Surrogate-model predictions

1. zinc-blende TeZn in F-43m, cubic, interstitial vanadium diffusion, +2 charge state: estimated r²SCAN migration barrier 1.25 eV
2. monoclinic ZrO2, S on O's site next to Sr on Zr's site: ML-predicted HSE06 energy lowering upon pairing, S_O(+4) + Sr_Zr(0) → S_O–Sr_Zr(+4) 2.93 eV
3. bixbyite In2O3, carbon in place of one indium atom next to an O_i interstitial: ML-HSE06 (remark: shallow levels aren't counted) +3/+2 level, VBM-referenced 0.51 eV
4. wurtzite GaN in P63mc, nearest-neighbour pair of a single I atom replacing N and interstitial C: ML-estimated HSE06 (remark: shallow levels aren't counted) energy of the +2/+1 transition above the valence band top 1.74 eV
5. BeO, -1 state of Ga_O + V_O complex, wurtzite: estimated r2SCAN long-range migration barrier 4.3 eV
6. tungstenite (WS2) in P63/mmc, calcium substituting for tungsten paired with a Mn_i interstitial: estimated HSE06 (remark: shallow levels aren't counted) ε(0/-1) above the valence band maximum 1.5 eV
7. Si in Fd-3m, Si-site Hf with an adjacent Si vacancy carrying total charge -2, diamond-cubic: ML-predicted r2SCAN kinetic barrier to long-range diffusion 2.07 eV
8. monoclinic HfO2 in P21/c, Ca_Hf-P_Hf pair: ML-estimated HSE06 binding energy associated with Ca_Hf(-2) + P_Hf(+1) → Ca_Hf–P_Hf(-1) 1.05 eV
9. β-Si3N4, one Mn atom in an interstitial position next to P at a site normally held by Si: ML-HSE06 E_B (neutral) 2.36 eV
10. SiC, Y interstitial [+3], 4H: ML-HSE06 activation energy for migration 2.57 eV
11. hexagonal La2O3, P replacing a La atom paired with Ti at a La site: ML-HSE06 (remark: shallow levels aren't counted) (0/-2) level measured from the valence band maximum 4.32 eV
12. α-quartz SiO2, Li interstitial with the N interstitial as its nearest neighbour: ML-predicted HSE06 binding energy for E_F pinned at the valence band's top -1.64 eV
13. Si2N2O in Cmc21, one Ba atom in place of a host Si atom as a nearest neighbour of one Y atom in place of a host Si atom: surrogate HSE06 binding energy for Ba_Si(0) + Y_Si(-1) → Ba_Si–Y_Si(-1) 1.12 eV
14. β-Ga2O3 in C2/m, Mo_Ga-S_O pair: ML-estimated HSE06 (remark: shallow levels aren't counted) depth of the +5/+3 level below the CBM 3.3 eV
15. zinc-blende GaAs in F-43m, Te_As-Co_i complex: ML-HSE06 complex binding energy, Te_As(+1) + Co_i(+1) + 2 e⁻ → Te_As–Co_i(0) -0.22 eV
16. rutile TiO2 in P42/mnm, complex of C substituting for O and Mn replacing a Ti atom: ML-HSE06 (remark: shallow levels aren't counted) -1/-3 ionization level above the VBM 2.84 eV